Rough figures, taken from calculations and perturbed at random.

Question: For the ML PbI2/Ti3C2Cl2 interface, what is the work per unit area to rigidly separate the interface in approximate r2SCAN+rVV10? Answer: 0.0 J m-2.
We consider Sb dissolved in Co (hcp) at 600 K, for which the approximate DFT (r2SCAN) grain boundary segregation energy for the lowest-energy site is about -0.46 eV.
[approximate r2SCAN+rVV10 with HSE06 band edges] The conduction band offset of PtSe2 with respect to ZrSe3 for PtSe2 on ZrSe3 is about -0.16 eV.
The value we adopt for the approximate PBE0 pair binding energy (positive = bound) for (Al_Sn-Zn_Sn)^- from Al_Sn^- + Zn_Sn^0 of Al on Sn's site next to Zn on Sn's site in rutile SnO2 (P42/mnm) (remark: the host may rearrange around Al_Sn–Zn_Sn(-1)) is about 0.74 eV.
Applied to the Si0.75Ge0.25-on-Si(110) heterojunction (remark: the alloy is an ordered stand-in), approximate hybrid DFT (HSE06) gives the valence band offset of Si0.75Ge0.25 with respect to Si as 0.26 eV.
The approximate DFT (r2SCAN) prediction for the 3D migration barrier of interstitial As (As_i) diffusion in orthorhombic yttrium(III) fluoride (q = -1) is 1.37 eV.
Estimated (2+/+) CTL above the VBM for H at an interstitial site paired with a substitutional Nb impurity at the Zr site (H_i–Nb_Zr) in baddeleyite (zirconium oxide) (approximate DFT (r2SCAN)): about 2.8 eV.
